Estimates for ideal, clean interfaces

Within ML-r2SCAN+rVV10, tetragonal InGaSb2(100) [zincblende (110)] covered by chalcopyrite zinc tin antimonide (110) is found to have a work of separation of 1.29 J/m². Within ML-r2SCAN+rVV10, orthorhombic thorium diselenide (001) covered by tetragonal dysprosium oxytelluride (101) is found to have a work of separation of 0.96 J/m². rock-salt terbium monotelluride (100) covered by cubic PtSn2(110) was studied in ML-r2SCAN+rVV10, where its work of separation equals 1.1 J/m². P213 PdGa(100) on Pca21 HfO2(100) was studied in ML-r2SCAN+rVV10 (remark: this method failed a lab check: work of separation), where its work of separation equals 1.19 J/m². Within ML-r2SCAN+rVV10, orthorhombic zinc monoantimonide (010) covered by hexagonal tungsten carbide (11-20) (remark: this method failed a lab check: work of separation) is found to have a work of separation of 2.05 J/m². monoclinic Al2Ge2O7(110) covered by cubic LaPd3(110) was studied in ML-r2SCAN+rVV10 (remark: this method failed a lab check: work of separation), where its work of separation equals 2.63 J/m². Within ML-r2SCAN+rVV10, P-6m2 WC(10-10) on P63mc CuI(0001)B (remark: this method failed a lab check: work of separation) is found to have a work of separation of 0.41 J/m². Pm-3m TiRe(110) on I4/mmm Ba2HfS4(001) was studied in ML-r2SCAN+rVV10 (remark: this method failed a lab check: work of separation), where its work of separation equals 1.74 J/m². hexagonal Ta4AlC3(0001) covered by β-Ta2N(0001) was studied in ML-r2SCAN+rVV10, where its work of separation equals 6.08 J/m². Cu3Au(111) on top of sodium oxide (111) (antifluorite type) was studied in ML-r2SCAN+rVV10 (remark: this method failed a lab check: a work of adhesion's change between two substrates), where its work of separation equals 0.61 J/m². cubic lithium bromide (100) covered by rhombohedral RbSmSe2(10-11) was studied in ML-r2SCAN+rVV10, where its work of separation equals 0.22 J/m². cubic copper(I) iodide (111)B covered by body-centered tetragonal indium(101) was studied in ML-r2SCAN+rVV10 (remark: this method failed a lab check: work of separation), where its work of separation equals 0.48 J/m². cubic rubidium calcium fluoride (100) covered by fcc silver(110) was studied in ML-r2SCAN+rVV10 (remark: this method failed a lab check: work of separation), where its work of separation equals 0.47 J/m². hexagonal Ti2AlC(0001) covered by hexagonal niobium disilicide (10-11) was studied in ML-r2SCAN+rVV10, where its work of separation equals 4.3 J/m². Within ML-r2SCAN+rVV10, Fm-3m PtIn2(110) on Pnma TiSi(210) is found to have a work of separation of 1.99 J/m². Within ML-r2SCAN+rVV10, I4/mcm Cr5B3(001) on Pm-3n Nb3Au(100) is found to have a work of separation of 5.38 J/m². tetragonal copper aluminum diselenide (110) covered by hexagonal tantalum disilicide (10-10) was studied in ML-r2SCAN+rVV10 (remark: this method failed a lab check: work of separation), where its work of separation equals 1.4 J/m². aluminum(111) on top of cobalt disilicide (111) (fluorite type) was studied in ML-r2SCAN+rVV10 (remark: this method has passed no lab check, and failed one on pairs that react), where its work of separation equals 2.34 J/m². Within ML-r2SCAN+rVV10, tetragonal germanium dioxide (100) covered by cubic BaMoO3(100) (remark: this method failed a lab check: work of separation) is found to have a work of separation of 1.59 J/m². Within ML-r2SCAN+rVV10, rhombohedral MgB9N(10-11) covered by cubic LuMg(110) (remark: this method failed a lab check: work of separation) is found to have a work of separation of 3.5 J/m². trigonal lanthanum oxyselenide (0001) covered by hexagonal cadmium sulfide (0001)B was studied in ML-r2SCAN+rVV10, where its work of separation equals 0.85 J/m². cubic iron(II,III) oxide (111) covered by rock-salt indium monotelluride (100) was studied in ML-r2SCAN+rVV10, where its work of separation equals 1.48 J/m². Within ML-r2SCAN+rVV10, C2/m NbSb2(10-1) on P63mc Ru7B3(0001) is found to have a work of separation of 2.85 J/m². Within ML-r2SCAN+rVV10, rhombohedral cadmium cyanamide (11-20) covered by anti-ThCr2Si2-type La2BiO2(103) (remark: this method failed a lab check: work of separation) is found to have a work of separation of 0.96 J/m².